{"compound": "UCuGe₂", "space_group": "Cmcm", "system": "(111) surface", "method": "ML-r2SCAN meta-GGA", "work function [eV]": 3.94}
{"compound": "Si(110)/PtBi₂ interface, with B segregated at the interface", "method": "ML-r2SCAN with HSE06 band edges", "remark": "this method failed a lab check", "electron barrier [eV]": 0.78}
{"compound": "Td-WTe₂/PtTe₂ monolayer junction", "method": "ML-r2SCAN+rVV10", "unrelaxed work of separation [J/m²]": 0.27}
{"compound": "Zr3SnN", "space_group": "Cmcm", "system": "(001) surface", "method": "ML-r2SCAN meta-GGA", "work function [eV]": 3.55}
{"compound": "CsDyCdSe₃", "space_group": "Cmcm", "method": "ML-r2SCAN+rVV10", "mean lattice thermal conductivity with one isotope of each element at 300 K by the Boltzmann equation in r2SCAN [W/(m K)]": 1.32}
{"compound": "cubic V₃Sb(100) deposited on orthorhombic Rb₂PtS₂(001)", "method": "ML-r2SCAN+rVV10", "remark": "this method failed a lab check", "work of separation [J/m²]": 0.84}
{"compound": "Si₀.₆₃B₀.₃₇ON₀.₅₄ glass", "method": "ML-r2SCAN meta-GGA", "remark": "a learned potential made the glass", "static dielectric constant": 4.72}
{"compound": "Li₇RbAg₃₂F₄₀", "space_group": "P1", "method": "ML-r2SCAN meta-GGA", "estimated band gap [eV]": 0.59}
{"compound": "body-centered cubic Nb", "system": "Al at infinite dilution", "method": "ML-r2SCAN meta-GGA", "heat of solution from its element [eV]": -0.75}
{"compound": "Ga21Si2As21", "space_group": "P1", "system": "As vacancy, in the growth that favours it most", "method": "ML-r2SCAN with HSE06 band edges", "remark": "further charges may be stable", "formation energy with Fermi level in mid gap [eV]": 2.38}
{"compound": "Zr₄VMo₁₂SbO₄₈", "space_group": "P31m", "method": "ML-r2SCAN+rVV10", "shear modulus [GPa]": 20.9}
{"compound": "InNb3O6", "space_group": "P2/c", "method": "ML-r2SCANh", "electronic permittivity": 8.1}